Values estimated by a neural network for real and hypothetical materials:

the CaSi/AlGaN₂(0001) interface was studied in ML-DFT (r2SCAN), where its specific interface energy γi equals 0.96 J/m².

Within ML-DFT (r2SCAN), the Zn/AlGaSb₂(001) interface is found to have a specific interface energy γi of 0.57 J/m².

the Nb₂Se₃/InGaAs₂(001) interface was studied in ML-DFT (r2SCAN), where its specific interface energy γi equals 0.76 J/m².

Within ML-DFT (r2SCAN), Ti2Ga3 on Si(111) is found to have a specific interface energy γi of 0.77 J/m².

the NiAs₂/ZnO(101̄0) interface was studied in ML-DFT (r2SCAN), where its specific interface energy γi equals 1.47 J/m².

VPd2 on Si(001), with segregated Te was studied in ML-DFT (r2SCAN), where its specific interface energy γi equals -0.32 J/m².

the Cr₃Si/InAs(001) interface was studied in ML-DFT (r2SCAN), where its specific interface energy γi equals 1.92 J/m².

the Y₂Au/AlN(101̄0) interface was studied in ML-DFT (r2SCAN), where its specific interface energy γi equals 0.99 J/m².